- ordered Ga0.2Al0.8Sb (Imm2), zinc on the aluminum site (Zn_Al): ML-r²SCAN+rVV10 with HSE06 band edges (remark: further charges may be stable) acceptor ionization energy (0/-) 0.01 eV
- La2Ti2Si2O11 (C2/m): ML-r²SCAN and HSE06 static dielectric constant 22.9
- ordered ZnTe0.5Se0.5 (I-42d), zirconium on the zinc site (Zr_Zn), Δμ at the growth limit of lowest defect ΔH_f: ML-r²SCAN+rVV10 with HSE06 band edges (remark: further charges may be stable) formation energy for E_F in the middle of the band gap 2.01 eV
- Gd2BiO2 (001)/MgSb2O6 (001): ML-r²SCAN+rVV10 with HSE06 band edges (remark: this method failed a lab check; 4f levels left out) n-type SBH 0.00 eV
- KTi3In2I6Br3 (P-1): ML-r²SCAN+U+rVV10 conduction-band effective mass 7.0 mₑ
- BeCdSi2P4 (I-4), Si vacancy, in the growth that favours it most: ML-r²SCAN with HSE06 band edges (remark: further charges may be stable) formation energy for E_F in the middle of the band gap 2.11 eV
- Ta (Im-3m), dilute Ag solute: ML-DFT (r2SCAN) enthalpy of dissolution of the solute from its elemental form 1.00 eV
- FeCuSe2 (P42/m): ML-r²SCAN and r²SCAN+rVV10 high-frequency relative permittivity 8.6
- LaZr3 (P63/mmc): ML-DFT (r2SCAN) shear elastic modulus 30.4 GPa
- Y6Al9Co4Pt4 (Ibam): ML-DFT (r2SCAN) plasma frequency ω_p 2.04 eV
- Ca in Cu at 650 K: ML-DFT (r2SCAN) GB segregation free energy -1.36 eV
- CuV4O8 (Cm): ML-r²SCAN+U and HSE06 static dielectric constant 22.2
- amorphous Si51Sr35Ta14 oxide: ML-DFT (r2SCAN) (remark: a learned potential made the glass) estimated band gap including tail states 4.16 eV
- CsTa3In3Te7 (Cm), (3 1 -1)-oriented surface: ML-DFT (r2SCAN) electron work function 3.98 eV
- LaSb3Te6 (R-3m), antisite antimony on the lanthanum sublattice (Sb_La), Δμ at the growth limit of lowest defect ΔH_f: ML-r²SCAN+rVV10 with HSE06 band edges (remark: further charges may be stable) formation energy for E_F in the middle of the band gap -0.01 eV
- Cu with Au in solid solution (550 K): ML-DFT (r2SCAN) GB segregation free energy -0.33 eV
- amorphous SiO2/HfO2 gate stack with 3.6×10¹⁴ cations/cm² in its BO_x dipole layer: ML-DFT (r2SCAN) (remark: a learned potential made the glass; this method failed a lab check; the HfO2 is largely crystalline) V_t shift -0.140 V
- GaInTeS2 (P21/m), iron on the indium site (Fe_In): ML-r²SCAN+rVV10 with HSE06 band edges (remark: further charges may be stable) acceptor ionization energy (0/-) 1.08 eV
- TlCr3S5 (C2/m): ML-DFT (r2SCAN) bulk modulus K 60 GPa
- IrBiAs (P21/c), (0 0 1)-oriented surface: ML-RPBE H adsorption energy (RPBE) -0.23 eV
- PdS2 monolayer/Ga (010) interface: ML-r²SCAN+rVV10 with HSE06 band edges (remark: this method failed a lab check) n-type SBH 0.63 eV
- Al6Se7 (P21/m), bromine on the selenium site (Br_Se): ML-hybrid DFT (HSE06) (remark: further charges may be stable) acceptor ionization energy (0/-) 0.75 eV
- Ge33.9O62.8N3.3 glass: ML-hybrid DFT (HSE06) (remark: a learned potential made the glass) estimated band gap including tail states 4.25 eV
- BaRhB (P4/nmm): ML-r²SCAN+rVV10 bulk modulus K 35.5 GPa
- CaLa3Ni4Al8 (P3): ML-DFT (r2SCAN) E_form -0.55 eV per atom
- ZrMo3N6 (Pmn21): ML-DFT (r2SCAN) bulk modulus K 287 GPa
- interface of In0.9375Al0.0625As0.6875Sb0.3125 with Al0.125In0.875As, pseudomorphic on In0.125Ga0.875As(001): ML-HSE06 + SOC (remark: this method failed a lab check) valence band step from the second layer to the first layer 0.53 eV
- ordered Hf0.5Ti0.5O2 (Cmmm), (1 0 0)-oriented surface: ML-RPBE N adsorption energy (RPBE) 2.71 eV
- GaAs (100) with a La4Rh3 overlayer: ML-DFT (r2SCAN) interface energy -1.22 J/m2
- CsKBeBr4 (P21/m): ML-r²SCAN+rVV10 conduction-band effective mass 0.36 mₑ
- interface between HfMo and a-ZrO2: ML-DFT (r2SCAN) (remark: a learned potential made the glass) W_sep (unrelaxed) 4.00 J/m2
- amorphous SiO2/HfO2 with an oxide layer of 50% Ce and 50% Th: ML-DFT (r2SCAN) (remark: a learned potential made the glass; this method failed a lab check; the HfO2 is largely crystalline) V_t shift -0.456 V